Neural-network predictions for materials that may not exist.

crystal  symmetry  system  functional  remark  transition level above valence band (0/-1) [eV]
ZnGaAsS  R3m  Mg on Ga's site  ML-r²SCAN with HSE06 band edges  further charges may be stable  0.04
tetragonal ErPO4  -  substitutional nitrogen impurity at the oxygen site  ML-DFT-HSE06  further charges may be stable; 4f levels left out  2.86